ML-r2SCAN predicts that Al₂CuTaO₆ (P2₁/c) has a r2SCAN gap without the coupling of 1.88 eV.
ML-r2SCAN predicts that CaMg3Al8 (P3m1) has a permittivity at 633 nm (ε1) of -27.0.